# Estimates from a network trained on simulations for known or invented materials

monolayer PdS2 on NbS2 by ML-r2SCAN+rVV10 → work of adhesion W_adh for rigid separation 0.31 J/m^2
amorphous silicon aluminum boron oxynitride (Si0.75Al0.15B0.1O0.842N0.689) by ML-DFT-r2SCAN (remark: a learned potential made the glass) → static relative permittivity 6.24
CuAu-type NbIr (101)/palmierite-type Ba3P2O8 (0001) by ML-r2SCAN+rVV10 with HSE06 band edges (remark: this method failed a lab check) → Φ_Bn 2.49 eV
Yb6Nb2Bi2SbP (Cm, No. 8) by ML-DFT-HSE06 → estimated E_gap 0.00 eV
amorphous silicon-nitrogen-hydrogen (48 at.% Si, 13 at.% N and 39 at.% H, ρ = 2.289 g/cm³) by ML-r2SCAN+rVV10 (remark: a learned potential made the glass) → Young's modulus 98 GPa
I4/mmm Tb2O2Te(101) on P4/nmm PrSF(001) by ML-r2SCAN+rVV10 with HSE06 band edges (remark: 4f levels left out) → ΔE_v (film relative to the substrate) 2.08 eV
Ti2Pd3 on β-Ga2O3(-201) by ML-r2SCAN with HSE06 band edges (remark: this method failed a lab check) → Φ_Bn -0.11 eV
C28H36N2 (P-1, No. 2), H on the N site by ML-DFT-HSE06 (remark: further charges may be stable) → (−/0) charge transition level above the VBM 3.54 eV
K2MnP2O7 (P21/c) by ML-DFT-HSE06 → electronic contribution to the dielectric constant 2.42
amorphous SiO2/HfO2 gate stack with 50% In–50% Na oxide dipole layer by ML-DFT-r2SCAN (remark: a learned potential made the glass; this method failed a lab check; the HfO2 is largely crystalline) → ΔV_th -0.976 V
Pd/AlN (10-10) Schottky contact by ML-DFT-r2SCAN → interface energy E_int 2.01 J/m^2
Ca2Zr2BiSb (P4mm, No. 99), neutral Ca vacancy, calcium chemical potential at its upper limit by ML-DFT-r2SCAN → defect formation energy 2.09 eV
YbMnGe (P-62m, No. 189) by ML-DFT-PBEsol → electrical resistivity at 300 K 112 μΩ-cm
amorphous Sb43Ta25Al24La8 oxynitride with 8% N by an ML model of a learned potential → density ρ 5.48 g/cc
barium oxide (P63/mmc, No. 194), Ga atom occupying a Ba lattice site by ML-r2SCAN with HSE06 band edges (remark: further charges may be stable) → (0/+) charge transition level above the VBM 2.70 eV
manganese selenite (Pnma, No. 62), (211) facet by ML-r2SCAN+U → specific surface energy 0.45 J/m^2
La3InO (Pm-3m), (110) surface by ML-DFT-r2SCAN → specific surface energy 1.07 J/m^2
Cu2MgSiSeS3 (Cm), N on S's site by ML-DFT-HSE06 (remark: further charges may be stable) → (−/0) charge transition level above the VBM 0.65 eV
Hf3C2H (R3m, No. 160), (0001) facet by ML-DFT-r2SCAN → specific surface energy 1.43 J/m^2
FeCuAl (P-31m, No. 162) by ML-r2SCAN+rVV10 → bulk modulus 145 GPa
zinc (P63/mmc, No. 194), dilute Co dopant by ML-DFT-r2SCAN → solution energy relative to the elemental solute 0.48 eV
Ca3Y16In2Ag18Rh (Pm, No. 6) by ML-DFT-r2SCAN → bulk modulus 65 GPa
K2Hf2O5 (Pnna) by ML-DFT-r2SCAN → low-frequency dielectric constant 14.1
CaSbCuS3 (P21/m, No. 11) by ML-DFT-r2SCAN → low-frequency dielectric constant 55.7
tin(II) tetrafluoroborate (C2/m, No. 12) by ML-r2SCAN+U+rVV10 → ΔE_f -2.91 eV per atom
Ti3Pt5/GaN (10-10) Schottky contact by ML-r2SCAN with HSE06 band edges (remark: this method failed a lab check) → Φ_Bn 0.71 eV
Ta8TiIn3N9 (P-1), (001) surface by ML-DFT-r2SCAN → work function 3.78 eV
Ac2O2Se (P-3m1, No. 164), vanadium atom occupying an Ac lattice site by ML-DFT-HSE06 (remark: further charges may be stable) → (0/+) charge transition level above the VBM 1.49 eV
aluminum antimonide (Pnnm, No. 58) by ML-r2SCAN+rVV10 → hole effective mass m_h* 0.45 mₑ
SrLaPt2 (P21/m), (001) surface by ML-DFT-r2SCAN → energy of fluorine adsorption with the regularized-restored SCAN (r²SCAN) functional -2.49 eV
Sr3VZnP2O10 (R-3m) by ML-DFT-r2SCAN → isotopically pure average lattice thermal conductivity at 300 K (r2SCAN, BTE) 1.75 W/(m K)
bct In (101)/tetragonal SnO2 (100), lattice match 2 by ML-r2SCAN+rVV10 with HSE06 band edges (remark: this method failed a lab check) → Φ_Bn -0.47 eV